These calculated values have been blurred a little, so none is exact

[approximate HSE] α-quartz SiO2, fluorine in an interstitial position next to a nitrogen-for-oxygen substitution (remark: N_O–F_i can rearrange into a lower defect; F_i can rearrange into a lower defect): association energy for Fermi energy at the conduction band edge (positive if bound) = -1.16 eV
[approximate HSE] zinc-blende InP (F-43m, no. 216), cadmium-for-indium substitution next to a carbon-for-phosphorus substitution (remark: C_P–Cd_In(+2) can rearrange into a lower defect; the host may rearrange around C_P–Cd_In(+2); C_P–Cd_In can rearrange into a lower defect): association energy for C_P′ + Cd_In′ + 4 h⁺ ⇌ (C_P–Cd_In)•• (positive if bound) = -0.26 eV
[approximate HSE] HfO2 (Pca21), Ti on Hf's site next to Zr on Hf's site: association energy for Ti_Hf• + Zr_Hf× ⇌ (Ti_Hf–Zr_Hf)• (positive if bound) = 0.2 eV
[approximate HSE] diamond cubic Si (Fd-3m, no. 227), hydrogen in an interstitial position next to germanium at a substitutional site: association energy for Ge_Si× + H_i• ⇌ (Ge_Si–H_i)• (positive if bound) = -0.48 eV
[approximate HSE] β-Ga2O3, fluorine-for-oxygen substitution next to a fluorine-for-oxygen substitution: association energy for F_O• + F_O• ⇌ (F_O–F_O)•• (positive if bound) = -0.36 eV
[approximate HSE] hexagonal GeO2, oxygen–germanium divacancy (remark: the host may rearrange around v_Ge–v_O(-4); v_Ge–v_O(-4) may not be converged; v_Ge–v_O can rearrange into a lower defect; v_Ge(-4) may not be converged; v_Ge can rearrange into a lower defect): association energy for V_Ge′′′′ + V_O× ⇌ (V_Ge–V_O)′′′′ (positive if bound) = 1.49 eV
[approximate HSE] A-type La2O3, missing lanthanum atom next to a silicon-for-lanthanum substitution (remark: the host may rearrange around Si_La–v_La(0); Si_La–v_La can rearrange into a lower defect; the host may rearrange around v_La(0)): association energy for neutral pair from neutral constituents (positive if bound) = 3.66 eV
[approximate HSE] 4H-SiC, fluorine in an interstitial position next to interstitial carbon: association energy for C_i′ + F_i′ ⇌ (C_i–F_i)′′ (positive if bound) = 0.39 eV
[approximate HSE] zinc-blende GaAs (F-43m, no. 216), tin-for-gallium substitution next to a beryllium-for-gallium substitution: association energy for Fermi energy at mid-gap (positive if bound) = 0.14 eV
[approximate HSE] bixbyite Y2O3, zirconium-for-yttrium substitution next to a hafnium-for-yttrium substitution: association energy for neutral pair from neutral constituents (positive if bound) = 0.46 eV
[approximate HSE] wurtzite GaN (P63mc), interstitial F next to interstitial H (remark: F_i–H_i can rearrange into a lower defect; F_i can rearrange into a lower defect): association energy for Fermi energy at the conduction band edge (positive if bound) = 0.97 eV
[approximate HSE] sinoite (Si2N2O), boron-for-silicon substitution next to a boron-for-silicon substitution: association energy for B_Si′ + B_Si′ ⇌ (B_Si–B_Si)′′ (positive if bound) = -0.83 eV
[approximate HSE] HfZrO4 (Pc), Al on Zr's site next to Y on Hf's site, an ordered alloy: association energy for Al_Zr× + Y_Hf× ⇌ (Al_Zr–Y_Hf)× (positive if bound) = 1.6 eV
[approximate HSE] β-Si3N4, hafnium-for-silicon substitution next to a boron-for-silicon substitution: association energy for neutral pair from neutral constituents (positive if bound) = 0.35 eV
[approximate HSE] zinc-blende SiGe, fluorine in an interstitial position next to a boron-for-silicon substitution, an ordered alloy (remark: B_Si–F_i(0) can rearrange into a lower defect; B_Si–F_i can rearrange into a lower defect; B_Si(-1) can rearrange into a lower defect; F_i(+1) can rearrange into a lower defect; F_i can rearrange into a lower defect): association energy for B_Si′ + F_i• ⇌ (B_Si–F_i)× (positive if bound) = 0.58 eV
[approximate HSE] baddeleyite (ZrO2), missing oxygen atom next to a chlorine-for-oxygen substitution: association energy for Cl_O× + V_O′ ⇌ (Cl_O–V_O)′ (positive if bound) = 0.57 eV
[approximate HSE] rock-salt MgO, nitrogen-for-oxygen substitution next to a gallium-for-magnesium substitution: association energy for Ga_Mg• + N_O′ ⇌ (Ga_Mg–N_O)× (positive if bound) = 1.38 eV
[approximate HSE] theta-Al2O3, hydrogen in an interstitial position next to a gallium-for-aluminum substitution: association energy for Ga_Al× + H_i• ⇌ (Ga_Al–H_i)• (positive if bound) = 0.28 eV
[approximate HSE] wurtzite ZnO, nitrogen-for-oxygen substitution next to a gallium-for-zinc substitution: association energy for Fermi energy at mid-gap (positive if bound) = 1.04 eV
[approximate HSE] cubic GaP, missing phosphorus atom next to a silicon-for-gallium substitution (remark: Si_Ga–v_P can rearrange into a lower defect; v_P can rearrange into a lower defect): association energy for Si_Ga• + V_P′ ⇌ (Si_Ga–V_P)× (positive if bound) = 0.14 eV
[approximate HSE] zircon-type HfSiO4, aluminum-for-silicon substitution next to an aluminum-for-silicon substitution: association energy for Al_Si′ + Al_Si′ ⇌ (Al_Si–Al_Si)′′ (positive if bound) = -0.62 eV
[approximate HSE] wurtzite AlN (P63mc, no. 186), lithium-for-aluminum substitution next to a lithium-for-aluminum substitution (remark: the host may rearrange around Li_Al–Li_Al(0); Li_Al–Li_Al can rearrange into a lower defect): association energy for Li_Al× + Li_Al× ⇌ (Li_Al–Li_Al)× (positive if bound) = 0.76 eV
[approximate HSE] bixbyite In2O3 (Ia-3, no. 206), molybdenum-for-indium substitution next to an aluminum-for-indium substitution: association energy for Fermi energy at the conduction band edge (positive if bound) = -0.53 eV
[approximate HSE] zircon (ZrSiO4), missing oxygen atom next to a lanthanum-for-zirconium substitution: association energy for La_Zr′ + V_O•• ⇌ (La_Zr–V_O)• (positive if bound) = 1.23 eV
[approximate HSE] C (Fd-3m), As on C's site next to interstitial H: association energy for neutral pair from neutral constituents (positive if bound) = 2.23 eV